CsSbSr [P4/nmm], at 300 K / ML-r2SCAN+rVV10 / median relaxation time τ of the heat carriers 5 ps